Within ML-hybrid DFT (HSE06), SrGeAs$_2$O$_8$ (No. 12) is found to have an ε$_∞$ of 3.00.

TlNbMgLiF$_{10}$ (No. 2) was studied in ML-DFT (r2SCAN), where its ε$_∞$ (r2SCAN) equals 2.40.